ML estimates for possibly hypothetical materials:

At the ML-DFT-r2SCAN level, WB2 on ZnTe(001) shows an energy per unit interface area of 1.9 J/m².

According to ML-DFT-r2SCAN, the Pd5B2/boron phosphide (001) metal-semiconductor junction has an energy per unit interface area of 0.9 J/m².

According to ML-DFT-r2SCAN, the Ni3Sn4/InAlP2 (001) metal-semiconductor junction has an energy per unit interface area of 0.8 J/m².

At the ML-DFT-r2SCAN level, the HfPd3/zinc telluride (110) metal-semiconductor junction shows an energy per unit interface area of 1.1 J/m².

At the ML-DFT-r2SCAN level, the VNi2/germanium (110) metal-semiconductor junction shows an energy per unit interface area of 0.6 J/m².

At the ML-DFT-r2SCAN level, the Pt2Ga3/InAlAs2 (110) metal-semiconductor junction shows an energy per unit interface area of 0.7 J/m².

According to ML-DFT-r2SCAN, the Ru2Si/indium phosphide (001) metal-semiconductor junction has an energy per unit interface area of 0.7 J/m².

At the ML-DFT-r2SCAN level, Ta on AlN(000-1) shows an energy per unit interface area of 2.1 J/m².